Machine-learning estimates, not calculations

{"compound": "B4 ZnO", "system": "Nb_Zn-Be_i associate", "method": "estimated hybrid DFT (HSE06)", "remark": "shallow levels aren't counted", "(+/2+) defect level below the bottom of the conduction band [eV]": 0.28}
{"compound": "2H-WSe2", "system": "Be_i-Li_i associate", "method": "surrogate hybrid DFT (HSE06)", "remark": "shallow levels aren't counted", "(+/2+) defect level below the bottom of the conduction band [eV]": 0.86}
{"compound": "C-type Sc2O3", "system": "V_O-Na_i associate", "method": "surrogate hybrid DFT (HSE06)", "remark": "shallow levels aren't counted", "(0/+) defect level below the bottom of the conduction band [eV]": 0.76}
{"compound": "zinc blende GaP", "system": "Mn_Ga-Ti_Ga associate", "method": "ML-estimated hybrid DFT (HSE06)", "remark": "shallow levels aren't counted", "(-/0) defect level below the bottom of the conduction band [eV]": 0.96}
{"compound": "MgO", "space_group": "Fm-3m", "system": "Zr on Mg's site next to interstitial H", "method": "ML-hybrid DFT (HSE06)", "remark": "shallow levels aren't counted", "(-/0) defect level below the bottom of the conduction band [eV]": 0.28}
{"compound": "h-BN", "system": "La_B-V_N associate", "method": "ML-hybrid DFT (HSE06)", "remark": "shallow levels aren't counted", "(+/2+) defect level below the bottom of the conduction band [eV]": 5.2}
{"compound": "zinc blende GaAs", "system": "C_As-Re_Ga associate", "method": "ML-predicted hybrid DFT (HSE06)", "remark": "shallow levels aren't counted", "(0/+) defect level below the bottom of the conduction band [eV]": 0.79}
{"compound": "theta-Al2O3", "system": "Zr_Al-Li_i associate", "method": "ML-predicted hybrid DFT (HSE06)", "remark": "shallow levels aren't counted", "(0/+) defect level below the bottom of the conduction band [eV]": 1.6}
{"compound": "zinc blende SiGe", "space_group": "F-43m, No. 216", "system": "N_Si-P_Si associate, an ordered alloy", "method": "ML-estimated hybrid DFT (HSE06)", "remark": "shallow levels aren't counted", "(0/+) defect level below the bottom of the conduction band [eV]": 0.75}
{"compound": "cubic Cu2O", "space_group": "Pn-3m, No. 224", "system": "Lu_Cu-Cr_i associate", "method": "surrogate hybrid DFT (HSE06)", "remark": "shallow levels aren't counted", "(2+/3+) defect level below the bottom of the conduction band [eV]": 1.81}
{"compound": "2H-MoS2", "space_group": "P63/mmc", "system": "Al on Mo's site next to Al on Mo's site", "method": "ML-predicted hybrid DFT (HSE06)", "remark": "shallow levels aren't counted", "(4-/3-) defect level below the bottom of the conduction band [eV]": 0.25}
{"compound": "beta-Ga2O3", "space_group": "C2/m, No. 12", "system": "Sn_Ga-Ga_i associate", "method": "ML-hybrid DFT (HSE06)", "remark": "shallow levels aren't counted", "(2+/4+) defect level below the bottom of the conduction band [eV]": 1.08}
{"compound": "alpha-quartz SiO2", "space_group": "P3_221, No. 154", "system": "F_O-Se_O associate", "method": "ML-predicted hybrid DFT (HSE06)", "remark": "shallow levels aren't counted", "(+/2+) defect level below the bottom of the conduction band [eV]": 7.22}
{"compound": "tungstenite (WS2)", "space_group": "P6_3/mmc, No. 194", "system": "Se_S-Y_W associate", "method": "ML-predicted hybrid DFT (HSE06)", "remark": "shallow levels aren't counted", "(2-/-) defect level below the bottom of the conduction band [eV]": 0.77}
{"compound": "diamond cubic Si", "space_group": "Fd-3m, No. 227", "system": "interstitial Li paired with interstitial vanadium", "method": "surrogate hybrid DFT (HSE06)", "remark": "shallow levels aren't counted", "(+/2+) defect level below the bottom of the conduction band [eV]": 0.61}
{"compound": "monoclinic ZrO2", "space_group": "P2_1/c, No. 14", "system": "S_O-Be_i associate", "method": "estimated hybrid DFT (HSE06)", "remark": "shallow levels aren't counted", "(2-/0) defect level below the bottom of the conduction band [eV]": 0.15}